1. Sr₂ZnO₃ (space group No. 62), substitutional Cu on the Zn site, in the growth environment that most promotes this defect: ML-r2SCAN with HSE06 band edges (remark: further charges may be stable) formation energy with Fermi level in mid gap 0.34 eV
2. Ta2RuPtIn2 (space group I-42d), Ge on In's site, in the growth that favours it most: ML-r2SCAN with HSE06 band edges (remark: further charges may be stable) formation energy with Fermi level in mid gap 0.28 eV